Output of a DFT surrogate for materials that may not exist (not simulated directly):

At the ML-r2SCAN+rVV10 with HSE06 band edges level, a Co substitutional on Sb in strontium magnesium bismuth antimonide (Sr2MgBiSb) [Cmc2_1] (Δμ at the growth limit of lowest defect ΔHf) (remark: further charges may be stable) shows a formation energy (charge -1, Fermi level at VBM) of 2.71 eV.

At the ML-r2SCAN with HSE06 band edges level, N on S's site in Cu2B2SeS3 [C2] (in the growth that favours it most) (remark: further charges may be stable) shows a formation energy (charge -1, Fermi level at VBM) of 3.35 eV.

According to ML-r2SCAN with HSE06 band edges, a Tc substitutional on Zr in tetragonal ZrO2 (Δμ at the growth limit of lowest defect ΔHf) (remark: further charges may be stable) has a formation energy (charge -1, Fermi level at VBM) of 4.65 eV.

According to ML-r2SCAN+rVV10 with HSE06 band edges, P on the Al site in barium aluminum phosphide (Ba3Al2P4) [C2/c] (Δμ at the growth limit of lowest defect ΔHf) (remark: further charges may be stable) has a formation energy (charge -1, Fermi level at VBM) of 2.97 eV.

According to ML-r2SCAN+rVV10 with HSE06 band edges, Mg on Y's site in Cs3Y2ScSe3S3 [Cm] (in the growth that favours it most) (remark: further charges may be stable) has a formation energy (charge -1, Fermi level at VBM) of 1.74 eV.

At the ML-r2SCAN+rVV10 with HSE06 band edges level, a P substitutional on S in Bi2 S1 Se2 [R-3m] (Δμ at the growth limit of lowest defect ΔHf) (remark: further charges may be stable) shows a formation energy (charge -1, Fermi level at VBM) of 1.61 eV.

At the ML-r2SCAN+rVV10 with HSE06 band edges level, a Se vacancy in Ga2 S1 Se2 [I4_1md] (Δμ at the growth limit of lowest defect ΔHf) (remark: further charges may be stable) shows a formation energy (charge -1, Fermi level at VBM) of 3.66 eV.

At the ML-r2SCAN with HSE06 band edges level, N on the Ga site in B1 Ga1 N2 [Pna2_1] (Δμ at the growth limit of lowest defect ΔHf) (remark: further charges may be stable) shows a formation energy (charge -1, Fermi level at VBM) of 11.24 eV.

At the ML-r2SCAN with HSE06 band edges level, O on N's site in Si3N4 [P31c] (in the growth that favours it most) (remark: further charges may be stable) shows a formation energy (charge -1, Fermi level at VBM) of 6.82 eV.

At the ML-r2SCAN+rVV10 with HSE06 band edges level, a F substitutional on S in hafnium sulfide (HfS3) [Cmcm] (Δμ at the growth limit of lowest defect ΔHf) (remark: further charges may be stable) shows a formation energy (charge -1, Fermi level at VBM) of 3.09 eV.

At the ML-r2SCAN with HSE06 band edges level, a C substitutional on Sb in terbium platinum antimonide (TbPtSb) [F-43m] (Δμ at the growth limit of lowest defect ΔHf) (remark: further charges may be stable) shows a formation energy (charge -1, Fermi level at VBM) of 4.94 eV.

According to ML-r2SCAN+rVV10 with HSE06 band edges, a N substitutional on Te in bismuth telluride (Bi2Te3) [R-3m] (Δμ at the growth limit of lowest defect ΔHf) (remark: further charges may be stable) has a formation energy (charge -1, Fermi level at VBM) of 3.55 eV.

According to ML-r2SCAN+rVV10 with HSE06 band edges, a F substitutional on Te in beta-Tl2TeO3 (Δμ at the growth limit of lowest defect ΔHf) (remark: further charges may be stable) has a formation energy (charge -1, Fermi level at VBM) of 3.54 eV.

According to ML-r2SCAN with HSE06 band edges, H in an interstitial position in barium scandium selenide (BaSc2Se4) [Pnma] (Δμ at the growth limit of lowest defect ΔHf) (remark: further charges may be stable) has a formation energy (charge -1, Fermi level at VBM) of 3.33 eV.

According to ML-r2SCAN with HSE06 band edges, a S self-interstitial in beryllium sulfide (BeS) [P3m1] (Δμ at the growth limit of lowest defect ΔHf) (remark: further charges may be stable) has a formation energy (charge -1, Fermi level at VBM) of 7.69 eV.

At the ML-r2SCAN+rVV10 with HSE06 band edges level, a F substitutional on Se in P1 S1 Sc1 Se3 [P-1] (Δμ at the growth limit of lowest defect ΔHf) (remark: further charges may be stable) shows a formation energy (charge -1, Fermi level at VBM) of 2.51 eV.